These calculated values have been blurred a little, so none is exact.

In the approximate dielectric-dependent hybrid + spin-orbit coupling description of the β-Al0.5In0.5GaO3–β-Al1.5In0.5O3 heterointerface grown on β-Al0.5In0.5GaO3(−201) (remark: this method failed a lab check: barrier for holes), the hole barrier from the first layer into the second is 0.29 eV.
The hole barrier from the first layer into the second obtained with approximate dielectric-dependent hybrid + spin-orbit coupling for the KTaO3–AgTa0.25Sb0.75O3 heterointerface grown on SrTiO3(001) is -0.60 eV.
Evaluating the hole barrier from the first layer into the second for the Si0.46875Ge0.53125–Si0.8125Ge0.1875 heterointerface grown on Si0.75Ge0.25(001) with approximate HSE06 + spin-orbit coupling gives about -0.01 eV.
In approximate dielectric-dependent hybrid + spin-orbit coupling, the hole barrier from the first layer into the second associated with the BaZr0.25Ti0.75O3–YSc0.5Lu0.5O3 heterointerface grown on BaZr0.25Ti0.75O3(001) is about -0.5 eV.
As for the Ca0.5Pb0.5HfO3–PbHf0.25Ti0.75O3 heterointerface grown on KNbO3(001), the hole barrier from the first layer into the second with approximate dielectric-dependent hybrid + spin-orbit coupling comes out at 0.13 eV.
At the approximate HSE06 + spin-orbit coupling level, the hole barrier from the first layer into the second for AlAs0.0625Sb0.9375/Al0.3125Ga0.6875Sb on GaSb(001) is about -0.30 eV.
The value we adopt for the approximate HSE06 + spin-orbit coupling hole barrier from the first layer into the second of the Al0.3125Ga0.6875Sb–InAs0.9375P0.0625 heterointerface grown on GaSb(001) is 0.43 eV.
For the In0.25Al0.75N–In0.0625Al0.375Ga0.5625N heterointerface grown on GaN(0001) (remark: this method failed a lab check: barrier for holes), we find the approximate HSE06 + spin-orbit coupling hole barrier from the first layer into the second to be about 0.0 eV.
